Machine-learning estimates, not calculations

estimated HSE06 gives Re on C's site next to Si on C's site in diamond a binding energy (positive if they attract) (Re_C(+2) + Si_C(0) → Re_C–Si_C(+2)) of -0.63 eV.

ML-predicted r2SCAN predicts that As migration by the interstitial mechanism in SnO [P4/nmm] (tetragonal, charge +1) has a migration barrier of 0.91 eV.

ML-predicted HSE06 gives the La_Sr-Ni_Ti complex in tetragonal SrTiO3 a fixed-charge binding energy for La_Sr(+1) + Ni_Ti(0) + h⁺ → La_Sr–Ni_Ti(+2) of 0.04 eV.

ML-HSE06 predicts that the nearest-neighbour configuration of Ag occupying one Ge site and the N_i defect in zinc-blende SiGe (an ordered alloy) (remark: shallow levels aren't counted) has a location of ε(-1/-2) above the valence band edge of 0.96 eV.

ML-estimated HSE06 predicts that one Y atom in place of a host Zn atom next to the Na_Zn substitutional defect in zinc-blende ZnSe [F-43m] has an energy released by the reaction Na_Zn(-1) + Y_Zn(+1) → Na_Zn–Y_Zn(0) of 0.35 eV.

estimated HSE06 predicts that the Zn-on-Al substitution paired with Li occupying one Al site at nearest-neighbour distance in θ-Al2O3 (remark: shallow levels aren't counted) has a +1/0 charge-state transition energy above the VBM of 0.49 eV.

ML-estimated HSE06 gives arsenic at an oxygen site paired with an extra, interstitial copper atom in fluorite CeO2 (remark: shallow levels aren't counted) a transition level above valence band (+3/+2) of 1.61 eV.

ML-estimated HSE06 gives a K_i interstitial beside an O atom occupying a N site in beta-Si3N4 [P63/m] an equilibrium binding energy at the conduction band's bottom of 1.15 eV.

ML-HSE06 predicts that substitutional B on the Mo site and a vacancy left by a missing Mo atom on neighbouring sites in 2H-MoS2 [P63/mmc] has a defect-pair binding energy for B_Mo(-1) + v_Mo(-1) → B_Mo–v_Mo(-2) of 0.94 eV.

estimated HSE06 gives a tantalum atom occupying a hafnium site next to tungsten at a hafnium site in monoclinic HfO2 a binding energy (positive if they attract) (Fermi level at the host's own trapped hole's level) of -0.27 eV.

ML-predicted HSE06 gives one P atom in place of a host B atom directly beside the Mg_B substitutional defect in bulk hexagonal BN an energy gain upon Mg_B(0) + P_B(+2) → Mg_B–P_B(+2) of 1.11 eV.

ML-predicted HSE06 hybrid DFT gives Ga on As's site next to interstitial vanadium (V, which isn't a vacancy) in zinc-blende GaAs [F-43m] (remark: shallow levels aren't counted) an acceptor ionization energy (0/1−) of 0.97 eV.

estimated HSE06 gives interstitially diffusing B in the +1 charge state in GeO2 (α-quartz) an energy barrier for diffusion (excluding formation) of 1.52 eV.

ML-predicted r2SCAN gives W atom at an interstitial site in the +1 charge state in In0.5Ga0.5As, with In and Ga in alternate (001) planes (the real alloy is mostly random) a hopping barrier for long-range diffusion of 0.77 eV.

ML-predicted HSE06 predicts that a complex of substitutional titanium on the indium sublattice and interstitial cobalt in InGaZnO4 [P2/m] (an ordered alloy) has a charge-neutral pair binding energy of -0.26 eV.

ML-HSE06 predicts that nitrogen replacing an oxygen atom paired with tantalum on the lanthanum site in rhombohedral LaAlO3 (remark: shallow levels aren't counted) has a +1/0 ionization level above the VBM of 4.2 eV.